Surrogate-model predictions

Compound, Symmetry, Case, Theory, Remark, Result
β-gallium oxide, C2/m, carbon interstitial paired with a lithium interstitial, ML-predicted HSE06 hybrid DFT, -, binding energy of the complex (positive if bound) for C_i²⁺ + Li_i⁺ ⇌ (C_i–Li_i)³⁺ -0.51 eV
GaAs (gallium arsenide), -, fluorine incorporated on the arsenic sublattice paired with nitrogen incorporated on the arsenic sublattice, ML-predicted HSE06 hybrid DFT, shallow levels aren't counted, donor ionization energy (+/0) 0.68 eV
bixbyite indium oxide, -, "vacancy-assisted diffusion of substitutional nitrogen on oxygen sites, singly negative", ML-estimated HSE06 hybrid DFT, -, migration barrier 2.44 eV
tetragonal strontium titanate, -, gallium incorporated on the strontium sublattice paired with lutetium incorporated on the titanium sublattice, estimated HSE06 hybrid DFT, -, binding energy of the complex (positive if bound) for Ga_Sr⁺ + Lu_Ti⁻ ⇌ (Ga_Sr–Lu_Ti)⁰ 0.19 eV
InP (indium phosphide), -, chromium interstitial paired with an iron interstitial, surrogate HSE06 hybrid DFT, shallow levels aren't counted, charge-state transition level (+/0) referenced to the VBM 1.07 eV
A-type lanthanum oxide, -, cobalt interstitial paired with a nitrogen interstitial, ML-predicted HSE06 hybrid DFT, -, binding energy of the complex (positive if bound) for EF = Ev + Eg/2 0.6 eV
AlN (aluminum nitride), -, phosphorus incorporated on the aluminum sublattice paired with a nitrogen self-interstitial, ML-HSE06 hybrid DFT, -, binding energy of the complex (positive if bound) for neutral defects 3.34 eV
wurtzite beryllium oxide, -, "Ga_i diffusion, triply positive", estimated HSE06 hybrid DFT, -, migration barrier 1.58 eV
quartz (silica), P3_221, magnesium incorporated on the silicon sublattice paired with a silicon-site vacancy, surrogate HSE06 hybrid DFT, shallow levels aren't counted, charge-state transition level (-/2-) under the CBM 4.08 eV
HfSiO4, I41/amd, Be on Hf's site next to K on Hf's site, ML-estimated HSE06 hybrid DFT, shallow levels aren't counted, acceptor ionization energy (0/-) 0.97 eV
α-alumina, R-3c, yttrium incorporated on the aluminum sublattice paired with zirconium incorporated on the aluminum sublattice, ML-estimated HSE06 hybrid DFT, shallow levels aren't counted, charge-state transition level (+/0) referenced to the VBM 5.96 eV
MgO (magnesium oxide), -, "Co_i diffusion, doubly positive", ML-predicted r2SCAN meta-GGA, -, migration barrier 0.67 eV
Mo (molybdenum), -, vacancy-assisted diffusion of substitutional indium on molybdenum sites, ML-predicted r2SCAN meta-GGA, -, migration barrier 1.72 eV
4H-silicon carbide, -, aluminum incorporated on the carbon sublattice paired with fluorine incorporated on the carbon sublattice, ML-estimated HSE06 hybrid DFT, shallow levels aren't counted, charge-state transition level (2+/+) referenced to the VBM 1.24 eV
ferroelectric orthorhombic hafnium oxide, -, tin incorporated on the hafnium sublattice paired with a carbon interstitial, ML-predicted HSE06 hybrid DFT, shallow levels aren't counted, charge-state transition level (2-/4-) referenced to the VBM 4.91 eV
ZnO (zinc oxide), -, strontium incorporated on the zinc sublattice paired with a copper interstitial, ML-predicted HSE06 hybrid DFT, -, binding energy of the complex (positive if bound) for neutral defects 0.14 eV
Si2N2O, Cmc21, K on Si's site next to O on N's site, ML-estimated HSE06 hybrid DFT, shallow levels aren't counted, charge-state transition level (+/0) referenced to the VBM 0.73 eV
GaN (gallium nitride), -, iodine incorporated on the nitrogen sublattice paired with sulfur incorporated on the nitrogen sublattice, ML-estimated HSE06 hybrid DFT, -, binding energy of the complex (positive if bound) for EF = Ev + Eg/2 -0.75 eV
rutile titanium dioxide, -, "Al_i diffusion, singly positive", ML-HSE06 hybrid DFT, -, migration barrier 1.06 eV
tetragonal tin monoxide, -, "vacancy-assisted diffusion of substitutional carbon on oxygen sites, net charge 0", ML-predicted r2SCAN meta-GGA, -, migration barrier 1.53 eV
ZnSe (zinc selenide), -, "vacancy-assisted diffusion of substitutional sulfur on selenium sites, net charge 0", surrogate r2SCAN meta-GGA, -, migration barrier 2.23 eV
cubic boron arsenide, -, germanium incorporated on the boron sublattice paired with yttrium incorporated on the boron sublattice, estimated HSE06 hybrid DFT, -, binding energy of the complex (positive if bound) for neutral defects -0.13 eV
diamond cubic Si, Fd-3m, Ag on Si's site next to S on Si's site, ML-estimated HSE06 hybrid DFT, -, binding energy of the complex (positive if bound) for Ag_Si⁰ + S_Si⁺ ⇌ (Ag_Si–S_Si)⁺ 1.94 eV
orthorhombic yttrium fluoride, -, "Cr_i diffusion, doubly positive", ML-predicted r2SCAN meta-GGA, -, migration barrier 1.6 eV
tetragonal zirconia, -, "Be_i diffusion, doubly positive", surrogate HSE06 hybrid DFT, -, migration barrier 1.03 eV
Ge (germanium), -, substitutional palladium paired with substitutional yttrium, ML-HSE06 hybrid DFT, -, "binding energy of the complex (positive if bound) for p-type limit, EF = Ev 0.88 eV"
CuAu-I ordered InGaAs2, P-4m2, "beryllium incorporated on the indium sublattice paired with niobium incorporated on the gallium sublattice, ordered alloy", ML-HSE06 hybrid DFT, -, "binding energy of the complex (positive if bound) for p-type limit, EF = Ev 0.52 eV"
rhombohedral LaAlO3, R-3c, F on O's site next to Sr on La's site, estimated HSE06 hybrid DFT, -, binding energy of the complex (positive if bound) for neutral defects 5.36 eV
β-silicon nitride, -, carbon incorporated on the silicon sublattice paired with a sodium interstitial, ML-predicted HSE06 hybrid DFT, shallow levels aren't counted, charge-state transition level (+/0) referenced to the VBM 3.05 eV
GaSb (gallium antimonide), -, titanium incorporated on the gallium sublattice paired with tungsten incorporated on the gallium sublattice, ML-estimated HSE06 hybrid DFT, shallow levels aren't counted, charge-state transition level (2+/+) referenced to the VBM 0.32 eV
garnet YAG, -, "Zr_i diffusion, doubly positive", ML-estimated r2SCAN meta-GGA, -, migration barrier 1.19 eV
2H-WS2, P63/mmc, Mg on W's site next to interstitial H, ML-predicted HSE06 hybrid DFT, shallow levels aren't counted, acceptor ionization energy (0/-) 0.14 eV